Machine-learning estimates, not calculations

At the ML-predicted HSE06 level, Sc_{Si}–Cr_{i} in alpha-quartz SiO2 shows a binding energy for neutral defects (positive = bound) of 5.01 eV. According to ML-predicted HSE06, Ca_{In}–Ca_{In} in c-In2O3 has a binding energy for Ca_{In}^× + Ca_{In}^× ⇌ (Ca_{In}-Ca_{In})^× (positive = bound) of 0.9 eV. At the estimated HSE06 level, Ag_{C}–Mg_{C} in cubic diamond (C) shows a binding energy for Ag_{C}′ + Mg_{C}^× ⇌ (Ag_{C}-Mg_{C})′ (positive = bound) of 7.92 eV. At the ML-predicted HSE06 level, interstitial Cu next to interstitial Fe in diamond cubic Si (space group Fd-3m) shows a binding energy for neutral defects (positive = bound) of 0.42 eV. According to estimated HSE06, Fe_{Ga}–Hf_{Ga} in wurtzite GaN (space group P63mc, #186) has a binding energy for neutral defects (positive = bound) of 1.14 eV. According to ML-predicted HSE06, Ga on N's site next to interstitial Si in β-Si3N4 (space group P63/m) has a binding energy for neutral defects (positive = bound) of 3.06 eV. At the ML-estimated HSE06 level, W_{Al}–V_{Al} in α-Al2O3 (space group R-3c, #167) shows a binding energy for W_{Al}^• + V_{Al}′′′ ⇌ (W_{Al}-V_{Al})′′ (positive = bound) of 1.7 eV. According to estimated HSE06, Mn_{Hf}–Ti_{Si} in zircon-type HfSiO4 has a binding energy for n-type limit, EF = Ec (positive = bound) of -1.05 eV.